{"compound": "Al2CuLi3O4F2 (10-17) surface", "space_group": "R-3m, rhombohedral", "method": "ML-DFT-r2SCAN", "surface energy σ [J/m^2]": 0.98}
{"compound": "CeAgO5As", "space_group": "C2/c, monoclinic", "system": "hydrogen interstitial defect (H_i)", "method": "ML-DFT-HSE06", "remark": "further charges may be stable", "(+1/0) thermodynamic transition level above the valence band edge [eV]": 2.01}